Estimates, from a fitted model

ML-estimated band gap [electronvolts]:
As3IrO10 2.3
In3NaK9Cl19 4.5
Pr3Si2HS8 2.8
Ho3V2H3O11 3.6
Sn8Hf2Se13 0.9
Cl12Pb3W 3.0
TlGdTe2 1.0
Mo3FeMnS8 0.64